Machine-learning estimates, not calculations

Pt(111) [Fm-3m]/NbGe2(10-11) [P6_222] interface by estimated r2SCAN+rVV10 -> work of separation 3.9 J/m²
Pm-3m LuPd(110) on F-43m ScNiSb(110) by estimated r2SCAN+rVV10 (remark: this method failed a lab check: work of separation) -> work of separation 2.4 J/m²
CaSb2O6(10-12) [P-31m]/BiOF(001) [P4/nmm] interface by estimated r2SCAN+rVV10 -> work of separation 0.8 J/m²
ZnAs(001) [Pbca]/Ag2BaSnSe4(010) [I222] interface by estimated r2SCAN+rVV10 -> work of separation 0.4 J/m²
P6/mmm LaGa2(0001) on R-3m Tl2O(0001) by estimated r2SCAN+rVV10 (remark: this method failed a lab check: work of separation) -> work of separation 1.2 J/m²
Nb3S4(10-10) [P6_3/m]/Co2MnGa(110) [Fm-3m] interface by estimated r2SCAN+rVV10 -> work of separation 2 J/m²
InGaAs2(100) [P-4m2] [zincblende (110)]/Ba2CaWO6(112) [I4/m] interface by estimated r2SCAN+rVV10 -> work of separation 0.9 J/m²
PdCoO2(01-12) [R-3m]/Co2Al9(101) [P2_1/c] interface by estimated r2SCAN+rVV10 -> work of separation 2.8 J/m²
In(110) [I4/mmm]/TaS3(10-2) [P2_1/m] interface by estimated r2SCAN+rVV10 -> work of separation 0.5 J/m²
YRh2(110) [Fd-3m]/ZrSiSe(001) [P4/nmm] interface by estimated r2SCAN+rVV10 -> work of separation 1.7 J/m²
TaAs2(10-1) [C2/m]/Al(100) [Fm-3m] interface by estimated r2SCAN+rVV10 -> work of separation 1.5 J/m²
MoP2(010) [Cmc2_1]/Ti3SiC2(0001) [P6_3/mmc] interface by estimated r2SCAN+rVV10 -> work of separation 3.8 J/m²
CaAg(010) [Cmcm]/NbTe4(100) [P4/mcc] interface by estimated r2SCAN+rVV10 -> work of separation 1.4 J/m²
Ni3N(10-11) [P6_322]/InPO4(112) [Cmcm] interface by estimated r2SCAN+rVV10 (remark: this method failed a lab check: work of separation) -> work of separation 1.6 J/m²
WN(0001) [P-6m2]/SnNb2O6(100) [C2/c] interface by estimated r2SCAN+rVV10 (remark: this method failed a lab check: work of separation) -> work of separation 1.5 J/m²
TaAs(001) [I4_1md]/TlF3(010) [Pnma] interface by estimated r2SCAN+rVV10 (remark: this method failed a lab check: work of separation) -> work of separation 5.4 J/m²
KCl(001) (rock salt type)–Li(110) interface by estimated r2SCAN+rVV10 (remark: this method failed a lab check: a work of adhesion's change between two substrates) -> work of separation 0.3 J/m²
K2SnCl6(110) [Fm-3m]/ThO2(111) [Fm-3m] interface by estimated r2SCAN+rVV10 -> work of separation 0.3 J/m²
Co(100) [Fm-3m]/Bi2Ru2O7(111) [Fd-3m] interface by estimated r2SCAN+rVV10 -> work of separation 2.5 J/m²
Pt2Si(112) [I4/mmm]/ScCl3(0001) [R-3] interface by estimated r2SCAN+rVV10 (remark: this method failed a lab check: work of separation) -> work of separation 0.3 J/m²
AlB2(0001) [P6/mmm]/Na2Te(111) [Fm-3m] interface by estimated r2SCAN+rVV10 (remark: this method failed a lab check: work of separation) -> work of separation 0.4 J/m²
ScNi2(110) [Fd-3m]/Mo3Ga(110) [Pm-3n] interface by estimated r2SCAN+rVV10 -> work of separation 5.8 J/m²
YSi(010) [Cmcm]/TlAgTe(001) [Pnma] interface by estimated r2SCAN+rVV10 (remark: this method failed a lab check: work of separation) -> work of separation 1.4 J/m²
Pt3Sn(111) on MoSi2(101) (molybdenum disilicide structure) by estimated r2SCAN+rVV10 (remark: this method has passed no lab check, and failed one on pairs that react) -> work of separation 3.3 J/m²
MnPt(101) [P4/mmm]/NbGa3(101) [I4/mmm] interface by estimated r2SCAN+rVV10 -> work of separation 3.3 J/m²
Pt3Si(110) [C2/m]/InSb(100) [F-43m] interface by estimated r2SCAN+rVV10 (remark: this method failed a lab check: work of separation) -> work of separation 1.8 J/m²
Zr3Al3C5(0001) [P6_3/mmc]/AgBr(100) [Fm-3m] interface by estimated r2SCAN+rVV10 (remark: this method failed a lab check: work of separation) -> work of separation 1.7 J/m²
Ni5Ge3(100) [C2]/V3Sn(111) [Pm-3n] interface by estimated r2SCAN+rVV10 -> work of separation 4.4 J/m²
Re(0001) [P6_3/mmc]/NiB(111) [Cmcm] interface by estimated r2SCAN+rVV10 -> work of separation 5 J/m²
Al(100) [Fm-3m]/Ir3Ge7(110) [Im-3m] interface by estimated r2SCAN+rVV10 -> work of separation 2.4 J/m²
Ag(111) [Fm-3m]/Cu2CdSnTe4(101) [I-42m] interface by estimated r2SCAN+rVV10 (remark: this method failed a lab check: work of separation) -> work of separation 1.2 J/m²
Cc Cu2SiSe3(010) on Pnma NdGaO3(001) by estimated r2SCAN+rVV10 -> work of separation 1.4 J/m²